Estimates, from a fitted model

For each compound: ML-estimated volume per atom [Å³]; ML-estimated thermal conductivity [W/(m K)]; ML-estimated heat of formation [eV/atom]
VGaPt2: 14.56 7.5 -0.52
KTa5Te13: 29.6 1.13 -0.45
CsC4H4N2ClO3: 13.65 1.45 -0.69
Ag2H13C5Br3N2: 12.10 0.85 -0.16
MgCr2P2O10: 11.08 3.91 -2.49
Na3MoSe4F: 24.4 0.94 -1.24
RbNiO3: 15.83 3.39 -1.08
Sm2Bi2SiO8: 14.21 1.20 -2.69
orthorhombic MnC6BrN4O (No. 62): 18.60 2.64 0.07
Ce3Ag4Si4: 20.5 1.94 -0.53
SrTb2CuO5: 13.36 2.38 -3.06
Li3As2: 17.03 2.79 -0.65
Zr3SiO8: 10.82 5.0 -3.63
Sn0.98Ge0.02Pt2 (Fd-3m): 17.24 16.4 -0.46
KSrZr2ScO7: 13.85 2.38 -3.52
orthorhombic Cs2ClNbO3 (No. 62): 24.8 0.82 -2.54
Mg1.028Mn0.964Ca0.006Fe0.0019Ni0.0001SiO4: 10.92 3.34 -2.92
Nb3Rb3S14Ag6Sn2: 25.5 0.405 -0.77
ordered In1.5Ga0.5O3: 12.17 9.3 -2.00
Ba3RbIr2O9: 15.84 1.40 -1.97
Tb2MoIr4O14: 11.93 5.2 -1.82
SbBiSe2O: 23.2 0.98 -0.65
Li1.92Cs0.08CuW2O8: 10.89 2.69 -2.12
TaH8IN4 (P4/nbm): 12.14 1.60 -0.42